Surrogate-model predictions

{"formula": "TaN(112̄0) [P6̄2m]/Rb₂ZnCl₄(011) [Pnma] interface", "xc": "ML-predicted r²SCAN+rVV10", "remark": "this method failed a lab check: work of separation", "W_sep [J m⁻²]": 0.36}
{"formula": "P42/mnm SnO2(101) on P-31m SrSb2O6(10-11)", "xc": "ML-predicted r²SCAN+rVV10", "W_sep [J m⁻²]": 2.01}
{"formula": "Ni(111) on IrO2(100) (rutile structure)", "xc": "ML-predicted r²SCAN+rVV10", "remark": "this method has passed no lab check, and failed one on pairs that react", "W_sep [J m⁻²]": 3.08}
{"formula": "Ca(001) bonded to Pd-ended PdCoO₂(0001)", "xc": "ML-predicted r²SCAN+rVV10", "remark": "this method has passed no lab check, and failed one on pairs that react", "W_sep [J m⁻²]": 3.47}